{"formula": "BaGa2Si2O8", "sg": "C2/c, #15", "case": "potassium on the barium site (KBa)", "xc": "ML-r2SCAN with HSE06 band edges", "remark": "further charges may be stable", "(0/−1) acceptor level above the valence band [eV]": 1.6}
{"formula": "Mg2NF", "sg": "I4_1/amd, #141", "case": "polonium on the fluorine site (PoF)", "xc": "ML-r2SCAN with HSE06 band edges", "remark": "further charges may be stable", "(0/−1) acceptor level above the valence band [eV]": 1.7}
{"formula": "hafnium diselenide", "sg": "P-3m1, #164", "case": "scandium on the hafnium site (ScHf)", "xc": "ML-r2SCAN+rVV10 with HSE06 band edges", "remark": "further charges may be stable", "(0/−1) acceptor level above the valence band [eV]": 0.0}
{"formula": "Cs9Au7Sn2", "sg": "P-42m, #111", "case": "aluminum on the tin site (AlSn)", "xc": "ML-HSE06", "remark": "further charges may be stable", "(0/−1) acceptor level above the valence band [eV]": 0.7}
{"formula": "Ga2AlP3", "sg": "I-4m2, #119", "case": "gallium monovacancy (VGa)", "xc": "ML-r2SCAN+rVV10 with HSE06 band edges", "remark": "further charges may be stable", "(0/−1) acceptor level above the valence band [eV]": 0.8}
{"formula": "La3GaO6", "sg": "Cmc2_1, #36", "case": "bromine on the oxygen site (BrO)", "xc": "ML-r2SCAN with HSE06 band edges", "remark": "further charges may be stable", "(0/−1) acceptor level above the valence band [eV]": 4.6}
{"formula": "BaLiMg3Si7N8", "sg": "I41/a", "case": "In on Si's site", "xc": "ML-r2SCAN with HSE06 band edges", "remark": "further charges may be stable", "(0/−1) acceptor level above the valence band [eV]": 0.4}
{"formula": "Si3N4", "sg": "P31c", "case": "C on N's site", "xc": "ML-HSE06", "remark": "further charges may be stable", "(0/−1) acceptor level above the valence band [eV]": 2.5}
{"formula": "Ag3HfF7", "sg": "Cm, #8", "case": "aluminum on the hafnium site (AlHf)", "xc": "ML-HSE06", "remark": "further charges may be stable", "(0/−1) acceptor level above the valence band [eV]": 1.1}
{"formula": "lead fluoride sulfate", "sg": "C2/c, #15", "case": "chlorine on the oxygen site (ClO)", "xc": "ML-r2SCAN with HSE06 band edges", "remark": "further charges may be stable", "(0/−1) acceptor level above the valence band [eV]": 2.5}
{"formula": "RbLiF2", "sg": "C2/c, #15", "case": "hydrogen interstitial defect (H_i)", "xc": "ML-r2SCAN with HSE06 band edges", "remark": "further charges may be stable", "(0/−1) acceptor level above the valence band [eV]": 6.2}
{"formula": "Ba4Sb6O19", "sg": "I23, #197", "case": "tin on the antimony site (SnSb)", "xc": "ML-r2SCAN with HSE06 band edges", "remark": "further charges may be stable", "(0/−1) acceptor level above the valence band [eV]": 1.0}
{"formula": "SrNb2O6", "sg": "C2/m", "case": "interstitial Nb", "xc": "ML-r2SCAN with HSE06 band edges", "remark": "further charges may be stable", "(0/−1) acceptor level above the valence band [eV]": 4.6}
{"formula": "magnesium telluride", "sg": "P6_3mc, #186", "case": "chromium on the magnesium site (CrMg)", "xc": "ML-HSE06", "remark": "further charges may be stable", "(0/−1) acceptor level above the valence band [eV]": 2.0}
{"formula": "Bi2O2S", "sg": "P1", "case": "interstitial Bi", "xc": "ML-HSE06", "remark": "further charges may be stable", "(0/−1) acceptor level above the valence band [eV]": 1.9}
{"formula": "K8N2Te", "sg": "I4_1md, #109", "case": "potassium monovacancy (VK)", "xc": "ML-HSE06", "remark": "further charges may be stable", "(0/−1) acceptor level above the valence band [eV]": 0.6}
{"formula": "SrCuSeF", "sg": "C2/c, #15", "case": "oxygen on the fluorine site (OF)", "xc": "ML-HSE06", "remark": "further charges may be stable", "(0/−1) acceptor level above the valence band [eV]": 0.1}
{"formula": "InPS4", "sg": "I-4, #82", "case": "manganese on the indium site (MnIn)", "xc": "ML-r2SCAN with HSE06 band edges", "remark": "further charges may be stable", "(0/−1) acceptor level above the valence band [eV]": 1.2}
{"formula": "orthorhombic tantalum(V) nitride", "case": "niobium on the tantalum site (NbTa)", "xc": "ML-HSE06", "remark": "further charges may be stable", "(0/−1) acceptor level above the valence band [eV]": 2.5}
{"formula": "magnesium selenate", "sg": "Pnma, #62", "case": "carbon on the oxygen site (CO)", "xc": "ML-HSE06", "remark": "further charges may be stable", "(0/−1) acceptor level above the valence band [eV]": 4.2}
{"formula": "Th2Se5", "sg": "Pbcn, #60", "case": "germanium on the selenium site (GeSe)", "xc": "ML-HSE06", "remark": "further charges may be stable", "(0/−1) acceptor level above the valence band [eV]": 0.3}
{"formula": "germanium disulfide", "sg": "I4_1/acd, #142", "case": "tellurium on the sulfur site (TeS)", "xc": "ML-DD-RSH-CAM", "remark": "further charges may be stable", "(0/−1) acceptor level above the valence band [eV]": 3.4}
{"formula": "SrMgF4", "sg": "R-3", "case": "Li on Sr's site", "xc": "ML-DD-RSH-CAM", "remark": "further charges may be stable", "(0/−1) acceptor level above the valence band [eV]": 3.7}
{"formula": "K2AgAlH6", "sg": "R-3m", "case": "H vacancy", "xc": "ML-HSE06", "remark": "further charges may be stable", "(0/−1) acceptor level above the valence band [eV]": 3.0}
{"formula": "SrSn2O5", "sg": "P2_12_12_1, #19", "case": "nitrogen on the oxygen site (NO)", "xc": "ML-HSE06", "remark": "further charges may be stable", "(0/−1) acceptor level above the valence band [eV]": 2.2}
{"formula": "TlPb2LaSnSe4S", "sg": "P63mc", "case": "Sn vacancy", "xc": "ML-HSE06", "remark": "further charges may be stable", "(0/−1) acceptor level above the valence band [eV]": 0.0}
{"formula": "Li7BiSe2", "sg": "Ibam, #72", "case": "bismuth antisite on the selenium site (BiSe)", "xc": "ML-r2SCAN+rVV10 with HSE06 band edges", "remark": "further charges may be stable", "(0/−1) acceptor level above the valence band [eV]": 0.4}
{"formula": "SrAgInF6", "sg": "P42nm", "case": "S on F's site", "xc": "ML-DD-RSH-CAM", "remark": "further charges may be stable", "(0/−1) acceptor level above the valence band [eV]": 4.6}
{"formula": "CdSnSbP", "sg": "Cc", "case": "C on Sb's site", "xc": "ML-r2SCAN+rVV10 with HSE06 band edges", "remark": "further charges may be stable", "(0/−1) acceptor level above the valence band [eV]": 0.0}
{"formula": "Ba2Mg(BO3)2", "sg": "R-3m", "case": "K on Ba's site", "xc": "ML-HSE06", "remark": "further charges may be stable", "(0/−1) acceptor level above the valence band [eV]": 0.3}
{"formula": "BaInSnH", "sg": "P3m1, #156", "case": "carbon on the tin site (CSn)", "xc": "ML-r2SCAN with HSE06 band edges", "remark": "further charges may be stable", "(0/−1) acceptor level above the valence band [eV]": 0.6}